Approximate values from a learned model for materials that may not exist (not first-principles results).

## RaB2O4 (space group R-3, rhombohedral)
ML-r2SCAN+rVV10 results
hole effective mass: 6 mₑ

## film of Sc2C (0001) on MgTe2 (100)
ML-r2SCAN+rVV10 with HSE06 band edges results
remark: this method failed a lab check
barrier height ΦBn: 0.6 eV

## amorphous Sn81Mg19 oxide
ML-r2SCAN+rVV10 results
remark: a learned potential made the glass
E_form: -1.9 eV atom⁻¹

## Al4(P2S6)3 (space group C2, monoclinic), Cl replacing S
ML-HSE06 results
remark: further charges may be stable
charge-state transition level (0/−1) referenced to the VBM: 1.9 eV